Estimated by a model fitted to DFT

ML-estimated HSE06 gives titanium substituting for gallium beside substitutional lutetium on the gallium sublattice in zinc-blende GaAs a binding energy evaluated at the valence band's top of 0.08 eV. ML-predicted r2SCAN gives the Lu_Ta-V_Ta pair in WC-type TaN a migration barrier of 4.09 eV. ML-predicted HSE06 gives W on Hf's site next to interstitial Cu in monoclinic HfO2 [P21/c] a fixed-charge binding energy for W_Hf(+1) + Cu_i(+1) → W_Hf–Cu_i(+2) of 0.16 eV. ML-HSE06 gives S on O's site next to interstitial C in tetragonal SrTiO3 a E_B (neutral) of 0.27 eV. surrogate HSE06 gives Sb substituting for Mg beside B in place of one Mg atom in B1 MgO a stabilization energy of the pair in B_Mg(+1) + Sb_Mg(-1) → B_Mg–Sb_Mg(0) of 2.18 eV. ML-predicted HSE06 gives the nearest-neighbour pair of In substituting for Al and a single Cr interstitial in zinc-blende AlAs (remark: shallow levels aren't counted) a ε(+1/0) referenced to the valence band edge of 1.41 eV. ML-estimated HSE06 predicts that Cl on C's site next to interstitial N in 4H-SiC has a binding energy with pair and constituents neutral of 2.24 eV. surrogate HSE06 predicts that Al on Sc's site next to Zn on Sc's site in cubic Sc2O3 has a binding energy (positive if they attract) (between neutral defects) of 0.33 eV. surrogate HSE06 gives a complex of a Ni_Zr substitution and Sc on the Zr site in monoclinic ZrO2 (remark: shallow levels aren't counted) a -2/-3 thermodynamic level (from VBM) of 1.88 eV. ML-HSE06 predicts that an iron interstitial beside a Cr_i interstitial in α-Al2O3 [R-3c] has a binding energy of the complex formed via Cr_i(+3) + Fe_i(+3) → Cr_i–Fe_i(+6) of -2.26 eV. surrogate HSE06 predicts that As on the Zn site next to a Na atom at an interstitial site in wurtzite ZnO has an association energy for As_Zn(+2) + Na_i(+1) → As_Zn–Na_i(+3) of -0.95 eV. surrogate HSE06 gives S in place of one O atom next to an Y_In substitution in bixbyite In2O3 (remark: shallow levels aren't counted) a transition level above valence band (+2/0) of 1.65 eV. surrogate HSE06 gives a vacancy on the Si site beside a Fe atom occupying a Hf site in hafnon, HfSiO4 a binding energy (attraction positive) for Fe_Hf(-1) + v_Si(0) → Fe_Hf–v_Si(-1) of 0.64 eV. ML-estimated HSE06 predicts that interstitial As with charge +1 in Ga2O3 (β-phase) has a migration barrier of 0.54 eV. ML-estimated HSE06 predicts that a nearest-neighbor pair of interstitial K and substitutional O on the N sublattice in wurtzite GaN has a binding energy (positive if they attract) (O_N(+1) + K_i(+1) + 2 e⁻ → O_N–K_i(0)) of -0.16 eV. surrogate HSE06 predicts that N on Ge's site next to interstitial Be in germanium (remark: shallow levels aren't counted) has a +1/-1 level relative to the VBM of 0.58 eV. surrogate HSE06 gives a missing Al atom next to a K_i interstitial in wurtzite AlN a binding energy for all-neutral constituents of 6.05 eV. ML-HSE06 gives N on the Si sublattice as a nearest neighbour of one Be atom in place of a host Ge atom in SiGe, ordered as zinc blende (the real alloy is random) a Fermi-level-dependent binding energy at the conduction band's bottom of 0.16 eV. estimated r2SCAN gives Zn on the Ti site paired with a Ti vacancy carrying total charge -6 in TiO2 [I41/amd] (anatase) a diffusion barrier of 2.07 eV. surrogate HSE06 predicts that the -1 state of vacancy-mediated Sb_B (V_B partner) in BAs [F-43m] (zinc-blende) has a hopping barrier for long-range diffusion of 3.99 eV. surrogate HSE06 predicts that a complex of a P_Si substitution and a S atom occupying an O site in α-quartz SiO2 (remark: shallow levels aren't counted) has a +1/-1 level below the conduction band minimum of 2.23 eV. surrogate HSE06 gives substitutional Ga on the N site next to an extra Li atom between lattice sites in beta-Si3N4 [P63/m] a complex binding energy for total charge +3 of -0.64 eV. surrogate HSE06 gives fluorine replacing a sulfur atom beside aluminum substituting for zinc in sphalerite (ZnS) a complex binding energy for total charge +2 of -0.34 eV. ML-HSE06 gives S at a Si site beside B replacing a Si atom in diamond cubic Si a defect-pair binding energy for B_Si(-1) + S_Si(+2) → B_Si–S_Si(+1) of 0.8 eV. ML-HSE06 gives Li replacing a Ga atom paired with Te in place of one P atom in cubic GaP a binding energy (positive if they attract) (Li_Ga(-2) + Te_P(+1) → Li_Ga–Te_P(-1)) of 1.2 eV. ML-predicted HSE06 gives substitutional Lu on the Ga site and one Nb atom in place of a host In atom on neighbouring sites in InGaZnO4 [P2/m] (an ordered alloy) a binding energy associated with Lu_Ga(0) + Nb_In(+2) → Lu_Ga–Nb_In(+2) of 0.16 eV. ML-predicted HSE06 predicts that a complex of the Si vacancy and a Li_i interstitial in zircon, ZrSiO4 (remark: shallow levels aren't counted) has a (+1/0) level measured from the valence band maximum of 1.61 eV. ML-predicted HSE06 predicts that Ti at a site normally held by Cu and the H interstitial on neighbouring sites in cuprite (Cu2O) has a binding energy (positive if they attract) (Fermi level at mid-gap) of 0.54 eV. estimated HSE06 gives Mo on La's site next to interstitial Ni in hexagonal La2O3 [P-3m1] a binding energy (positive if they attract) (Mo_La(+2) + Ni_i(+1) → Mo_La–Ni_i(+3)) of 0.48 eV. ML-predicted r2SCAN gives interstitial Sb atoms with charge +1 in quartz-type GeO2 a diffusion barrier of 0.82 eV. surrogate HSE06 predicts that a Ga_P substitution paired with interstitial Na in ZB InP (remark: shallow levels aren't counted) has a transition level above valence band (+1/0) of 0.55 eV. ML-estimated HSE06 predicts that a nearest-neighbor pair of P substituting for N and a Ge atom occupying a B site in bulk hexagonal BN (remark: shallow levels aren't counted) has a transition level for +1/0 relative to the VBM of 3.07 eV.